Predictions of a model fitted to DFT for real and hypothetical materials.

| formula | symmetry | functional | remark | κ_min [W/m·K] |
|---|---|---|---|---|
| LaCu4Zn8 | I4/mmm | ML-DFT (r2SCAN) | probably metallic, and in good metals electrons carry most of the heat | 0.757 |
| NaPuSeS | R3m | ML-DFT (r2SCAN) | - | 0.496 |
| Sr5LaSe6 | C2/m | ML-r2SCAN+rVV10 | probably metallic, and in good metals electrons carry most of the heat | 0.553 |
| MnPd2Fe | P4/mmm | ML-DFT (r2SCAN) | probably metallic, and in good metals electrons carry most of the heat | 0.97 |
| SrTeAuBi | F-43m | ML-r2SCAN+rVV10 | - | 0.315 |
| Mg2Ni3Ir | R-3m | ML-DFT (r2SCAN) | probably metallic, and in good metals electrons carry most of the heat | 1.11 |
| Ag2Pd4Ga3Ge | P-4m2 | ML-DFT (r2SCAN) | probably metallic, and in good metals electrons carry most of the heat | 0.670 |
| BaAgCu2Si | P4/mmm | ML-DFT (r2SCAN) | probably metallic, and in good metals electrons carry most of the heat | 0.573 |
| Ba2RhAg3 | R-3m | ML-DFT (r2SCAN) | probably metallic, and in good metals electrons carry most of the heat | 0.407 |
| CaSi4Ir2Pt2Au | P1 | ML-DFT (r2SCAN) | probably metallic, and in good metals electrons carry most of the heat | 0.819 |
| Fr2PbCl4 | P-1 | ML-r2SCAN+rVV10 | - | 0.239 |
| Ba6Ni5O15 | R32 | ML-r2SCAN+U | - | 1.05 |
| Ca3Ga3Sb4N3O13 | P-1 | ML-DFT (r2SCAN) | - | 1.13 |
| Fe2AlC | R-3m | ML-DFT (r2SCAN) | probably metallic, and in good metals electrons carry most of the heat | 1.70 |
| PdHfS2 | P3m1 | ML-r2SCAN+rVV10 | - | 0.616 |
| CaYPt2Ge2 | P-3m1 | ML-DFT (r2SCAN) | probably metallic, and in good metals electrons carry most of the heat | 0.596 |